formula; method; remark; metal gate effective work function [eV]
Sc3Hf gate on a-SiO2; ML-DFT (r2SCAN); "a learned potential made the glass; this method failed a lab check"; 3.35
Lu3Ta on amorphous HfSiO4; ML-DFT (r2SCAN); "a learned potential made the glass; this method failed a lab check"; 3.71